{"formula": "SrLiAl2Sb2AuO9", "sg": "R-3", "xc": "ML-DFT (r2SCAN)", "estimated VBM–CBM gap [eV]": 2.51}
{"formula": "Mg4Pt15Zn", "sg": "P4/mmm", "xc": "ML-DFT (r2SCAN)", "estimated VBM–CBM gap [eV]": 0.00}
{"formula": "La10Si2N5", "sg": "P4/mmm", "xc": "ML-DFT (r2SCAN)", "estimated VBM–CBM gap [eV]": 0.00}
{"formula": "InY2N", "sg": "P6_3/mmc", "xc": "ML-DFT (r2SCAN)", "estimated VBM–CBM gap [eV]": 0.00}
{"formula": "Y3Sc9Al8Zn4", "sg": "P4/mmm", "xc": "ML-DFT (r2SCAN)", "estimated VBM–CBM gap [eV]": 0.00}
{"formula": "Ni4SrSi2", "sg": "P4_2/mnm", "xc": "ML-DFT (r2SCAN)", "estimated VBM–CBM gap [eV]": 0.00}
{"formula": "Pd9La2Mg", "sg": "P4/mmm", "xc": "ML-DFT (r2SCAN)", "estimated VBM–CBM gap [eV]": 0.00}
{"formula": "In2NiY", "sg": "P6/mmm", "xc": "ML-DFT (r2SCAN)", "estimated VBM–CBM gap [eV]": 0.00}